Machine-learning estimates, not calculations

R-3c Ga2O3(0001) with a Pm-3m ThRh3(111) overlayer was studied in estimated r2SCAN+rVV10 (remark: this method failed a lab check: work of separation), where its work of separation equals 2.15 J/m2. P4/mmm CoPt(100) with a P42/mnm IrO2(101) overlayer was studied in estimated r2SCAN+rVV10, where its work of separation equals 3.25 J/m2. Pm-3m HoHg(110) with an I4/mcm V5Si3(101) overlayer was studied in estimated r2SCAN+rVV10, where its work of separation equals 2.85 J/m2. Within estimated r2SCAN+rVV10, P-62m Pd2Ge(10-10) on R-3m NaRhO2(10-14) (remark: this method failed a lab check: work of separation) is found to have a work of separation of 1.62 J/m2. I-4 Zr3Te(100) with a P4/mmm TiAlN2(001) [rock salt (100)] overlayer was studied in estimated r2SCAN+rVV10, where its work of separation equals 2.37 J/m2. Within estimated r2SCAN+rVV10, I4/mmm Ba2SnO4(001) with a Pnnm FeAs2(101) overlayer is found to have a work of separation of 0.74 J/m2. P63/mmc RhTe(10-11) with a P4/mbm Mo3B2(110) overlayer was studied in estimated r2SCAN+rVV10, where its work of separation equals 3.62 J/m2. I-42d CuAlSe2(110) with a P63/mmc Cd(0001) overlayer was studied in estimated r2SCAN+rVV10 (remark: this method failed a lab check: work of separation), where its work of separation equals 0.46 J/m2. I41/amd Sn(101) with an Im-3m Na(110) overlayer was studied in estimated r2SCAN+rVV10, where its work of separation equals 1 J/m2. Pm-3m VTc(111) with a Pm-3m HoHg(100) overlayer was studied in estimated r2SCAN+rVV10, where its work of separation equals 3.79 J/m2. Fm-3m Ca(111) with an I4/mmm Gd2BiO2(101) overlayer was studied in estimated r2SCAN+rVV10, where its work of separation equals 1.77 J/m2. Pbcn W2C(111) on Cmcm ScGe(001) was studied in estimated r2SCAN+rVV10, where its work of separation equals 3.27 J/m2.